{"compound": "MnInZrF₇", "space_group": "C2, no. 5", "method": "ML-HSE06 hybrid DFT", "optical dielectric constant": 2.56}
{"compound": "ZrZn2 on CdTe(001)", "method": "ML-r²SCAN with HSE06 band edges", "remark": "this method failed a lab check", "Schottky barrier Φn [eV]": 0.39}
{"compound": "junction between Si₁₋ₓGeₓ (x = 0.03125) and Si₁₋ₓGeₓ (x = 0.25) grown on Si(001)", "method": "ML-HSE06 + SOC", "remark": "this method failed a lab check", "ΔEc (second layer relative to the first layer) [eV]": 0.07}
{"compound": "glassy (SiO₂)₀.₇₀₁(Nb₂O₅)₀.₂₆₆(Al₂O₃)₀.₀₃₂", "method": "ML-r2SCAN meta-GGA", "remark": "a learned potential made the glass", "zero-frequency dielectric constant": 8.1}
{"compound": "tetragonal PbTiO₃(100)/Nb₂O₅(001)", "method": "ML-r²SCAN+rVV10", "remark": "this method failed a lab check", "ideal work of separation [J/m2]": 1.41}
{"compound": "Nb₃W", "space_group": "P4/mmm, no. 123", "method": "ML-r2SCAN meta-GGA", "modulus of elasticity in shear [GPa]": 38.0}
{"compound": "glassy Mg₀.₅₉Al₀.₂₇Sc₀.₁₄O₀.₆₈N₀.₃₅", "method": "an ML model of a learned potential", "mass density ρm [g/cm^3]": 3.07}
{"compound": "KHgCaSiS₄", "space_group": "Cc, no. 9", "method": "ML-HSE06 hybrid DFT", "estimated band gap Eg [eV]": 2.91}
{"compound": "Cs₃Mg₄Hg₈Sb₃Te₉", "space_group": "P2₁, no. 4", "method": "ML-r2SCAN meta-GGA", "conduction-band effective mass [m0]": 0.147}
{"compound": "Pm-3m YZn(110) on Fm-3m PbTe(100)", "method": "ML-r²SCAN+rVV10 with HSE06 band edges", "remark": "this method failed a lab check", "Schottky barrier Φn [eV]": -0.24}
{"compound": "CaNd₂Zn₂N₄", "space_group": "Cm, no. 8", "system": "for T = 300 K", "method": "ML-r2SCAN meta-GGA", "κ_lat without phonon-isotope scattering [W/m·K]": 3.9}
{"compound": "glassy Hf₀.₄₂Sc₀.₂₉Ca₀.₂₂Al₀.₀₇O₀.₄₂₃N₀.₇₈₅", "method": "ML-r²SCAN with HSE06's shift", "remark": "a learned potential made the glass; this method failed a lab check", "estimated optical band gap (Tauc) [eV]": 3.10}
{"compound": "NaOsOCl₄", "space_group": "C2/m, no. 12", "system": "S replacing Cl, optimal growth conditions for forming the defect", "method": "ML-r²SCAN with HSE06 band edges", "remark": "further charges may be stable", "defect formation energy with EF halfway between the VBM and CBM [eV]": 1.59}
{"compound": "HfOs on SiGe(110)", "method": "ML-r²SCAN with HSE06 band edges", "remark": "this method failed a lab check", "Schottky barrier Φn [eV]": 0.52}
{"compound": "TaPd₂Te₃ bilayer", "method": "ML-r²SCAN+rVV10", "remark": "this method failed a lab check", "W_sep [J/m2]": 0.367}
{"compound": "Y₂Se₂S", "space_group": "Ibam, no. 72", "method": "ML-r²SCAN+rVV10", "mh [m0]": 0.54}